Approximate values: calculated results with some random noise added.

Here the segregation energy from the bulk for the gallium impurity occupying silicon site 3 in plane 2, surrounded by 4 Si, at an amorphous Ti₀.₃₃Si₀.₆₇ contact on silicon (sample 1) is given by approximate r2SCAN (VASP, unrelaxed) as -0.6 eV.
Q: What is the approximate r2SCAN+rVV10 with HSE06 band edges hole barrier for TiSi₂ (111) [Fddd] on top of cubic Ca₃SnO (100) (remark: this method failed a lab check: a barrier's change between two metals on one substrate)? A: about -0.41 eV.
When a substitutional B impurity (Ga or In site) at the In₀.₂₅Ga₀.₇₅As/GaAs(001) interface (0.78·10¹⁴ at./cm²) is treated with approximate r2SCAN meta-GGA, the segregation energy (from the interior of GaAs) is -0.08 eV.
The table lists the approximate HSE06 hybrid DFT segregation energy (from the interior of InP) for a substitutional Zn impurity (Al or In site) at the In₀.₅Al₀.₅As/InP(001) interface (1.43·10¹⁴ at./cm²) as about -0.1 eV.
Going by approximate r2SCAN meta-GGA, the binding energy (positive if they attract) (F_O(0) + Ge_Si(0) → F_O–Ge_Si(0)) for fluorine at the oxygen position complexed with germanium at the silicon position in alpha-quartz silicon(IV) oxide (P3₂21, trigonal) (remark: the host may rearrange around F_O(0)) should be about 1.46 eV.
Our approximate r2SCAN meta-GGA estimate of the partition energy (inside Si0.5Ge0.5 less inside Si) for Tl in place of Ge or Si at the interface of Si0.5Ge0.5 on Si(001) (1.69×10¹⁴ per cm²) (remark: the alloy is an ordered stand-in) is about -0.21 eV.
The approximate r2SCAN meta-GGA result for the binding energy (positive if they attract) (S_O(+6) + Cu_i(+2) → S_O–Cu_i(+8)) of S on O's site next to interstitial Cu in monoclinic HfO2 (P21/c) (remark: the host may rearrange around S_O–Cu_i(+8); S_O–Cu_i(+8) may not be converged; the host may rearrange around S_O(+6); S_O(+6) may not be converged; a level of S_O–Cu_i may be missing) is -1.70 eV.
In approximate r2SCAN+rVV10 with HSE06 band edges, the valence offset (film less substrate) associated with cubic AlP (110) on top of tetragonal BaSrTi₂O₆ (100) [perovskite (110)] is about 2.42 eV.
